Formula	Symmetry	Theory	Conduction-band density-of-states effective mass [m₀]
monoclinic LaRh3O6	C2/m, monoclinic	ML-DFT-r2SCAN	3.8
monoclinic C10H14GeN6O4	C2/c, monoclinic	ML-DFT-r2SCAN	6.9
tetragonal N10H16	P-42_1c, tetragonal	ML-r2SCAN+rVV10	1.43
rhombohedral Ba3Mn2PuO9	R-3m, rhombohedral	ML-r2SCAN+U	13.6
rhombohedral MgZn2TeO6	R3, rhombohedral	ML-DFT-r2SCAN	0.32
hexagonal CsRbPt	P6_3/mmc, hexagonal	ML-r2SCAN+rVV10	1.06
tetragonal CdSrMn2O6	I4mm, tetragonal	ML-DFT-r2SCAN	1.08
Cs4TeO5	I4/m	ML-DFT-r2SCAN	0.53
orthorhombic Mn2HfIrO6	Pbam, orthorhombic	ML-r2SCAN+U	2.9
tetragonal Al2AsN	P4/m, tetragonal	ML-DFT-r2SCAN	0.43
K6Na9In5S10O5	C2/m	ML-r2SCAN+rVV10	0.38
monoclinic C16H9BrF3N3O2	Pc, monoclinic	ML-r2SCAN+rVV10	7.7
cubic K2SiF6	Fm-3m, cubic	ML-DFT-r2SCAN	0.57
orthorhombic BaRh2O4	Pmmn, orthorhombic	ML-DFT-r2SCAN	2.40
KRb2SO4F	I4/mcm	ML-DFT-r2SCAN	0.51
triclinic Rb6CaCo5F18	P-1, triclinic	ML-r2SCAN+U	22.4
monoclinic K3SrP6	P2_1/c, monoclinic	ML-DFT-r2SCAN	2.41
tetragonal AgVF6	P4_2/mcm, tetragonal	ML-DFT-r2SCAN	20.4
orthorhombic Tl3VO2S2	Fmm2, orthorhombic	ML-r2SCAN+rVV10	2.8
Ni2SnTa2O8	C2/c	ML-DFT-r2SCAN	9.1
monoclinic Ca2SiMoO6	P2_1/c, monoclinic	ML-DFT-r2SCAN	5.6
K5SbSe5	C2	ML-DFT-r2SCAN	1.26
monoclinic K2BaPuS4	P2/m, monoclinic	ML-r2SCAN+rVV10	9.6
YTi2F11	P-1	ML-DFT-r2SCAN	13.3
SrF3	R-3m	ML-DFT-r2SCAN	14.3
orthorhombic GdGa3B2Pt3O12	Imma, orthorhombic	ML-DFT-r2SCAN	1.01
orthorhombic KIrTeO6	Imma, orthorhombic	ML-DFT-r2SCAN	3.1
orthorhombic AcYTe3	Cmcm, orthorhombic	ML-r2SCAN+rVV10	0.60
Rb6Na2AcLa3Np4Se16	P-4	ML-r2SCAN+rVV10	1.25
monoclinic RbGeClF2	P2_1/m, monoclinic	ML-r2SCAN+rVV10	2.7
triclinic C11H20S2Al3	P1, triclinic	ML-r2SCAN+rVV10	5.6
trigonal RaCr2O7	P3_2, trigonal	ML-r2SCAN+rVV10	16.4